Surrogate-model predictions

ZrO2, Ni in interstitial configuration [0], tetragonal by ML-predicted r2SCAN => diffusion barrier 1.31 eV
bulk 2H-MoS2, interstitial Cl atom in charge state -1 by estimated r2SCAN => migration enthalpy 0.93 eV
rutile SnO2, Mo atom at an interstitial site carrying total charge +2 by estimated r2SCAN => migration barrier 1.32 eV
tetragonal SrTiO3, diffusing Si interstitials in charge state 0 by ML-estimated r2SCAN => migration barrier 1.28 eV
SiC (F-43m), Co interstitial with charge +1, 3C by ML-estimated r2SCAN => migration barrier 2.77 eV
NiSi (Pnma), vacancy-mediated tungsten diffusion, orthorhombic, on Ni's site, paired with a vacancy of Ni by ML-predicted r2SCAN => migration enthalpy 2.68 eV
HfSiO4 (I41/amd), interstitial Mo diffusion, zircon-type, charge 0 by estimated HSE06 => migration barrier 0.96 eV
Pt, Ge_Pt–V_Pt complex, fcc by surrogate r2SCAN => migration barrier 0.95 eV
HfO2, interstitial W atoms carrying total charge +3, polar orthorhombic by ML-estimated r2SCAN => long-range migration barrier 2.94 eV
Ta (Im-3m), S hopping via vacancies, bcc, on Ta's site, paired with a vacancy of Ta by estimated r2SCAN => migration enthalpy 1.14 eV
Ga2O3, Ni_i in charge state 0, β-phase by estimated r2SCAN => diffusion barrier 0.27 eV
Al2O3, Cr_int in charge state +2, θ-phase by ML-predicted r2SCAN => kinetic barrier to long-range diffusion 0.77 eV
InP, W in interstitial configuration, q = +2, zinc-blende by surrogate r2SCAN => migration energy 1.17 eV
CaF2 (Fm-3m), Si migration by the interstitial mechanism, fluorite-type, charge 0 by ML-estimated HSE06 => migration barrier 0.81 eV
LaAlO3 (R-3c), -1 state of Au on interstitial sites, rhombohedral by ML-estimated HSE06 => hopping barrier for long-range diffusion 1.1 eV
CdTe (F-43m), interstitial tantalum diffusion, zinc-blende, charge +3 by ML-r2SCAN => migration barrier 1.24 eV
β-Si3N4, Te_int in charge state +1 by surrogate r2SCAN => migration barrier 0.28 eV
ZnTe, Fe interstitial [+3], zinc-blende by ML-r2SCAN => migration barrier 0.75 eV
wurtzite GaN, diffusing Fe interstitials [+3] by ML-predicted r2SCAN => migration energy 1.49 eV
GeO2 (P3121), +1 state of Mn interstitial, α-quartz by surrogate HSE06 => migration enthalpy 0.28 eV
Sc2O3 (Ia-3), vacancy-mediated fluorine diffusion, bixbyite, on O's site, paired with a vacancy of O, charge +1 by ML-predicted r2SCAN => migration energy 2.21 eV
ZnS (F-43m), Br migration by the interstitial mechanism, zinc-blende, charge -1 by estimated r2SCAN => migration barrier 0.73 eV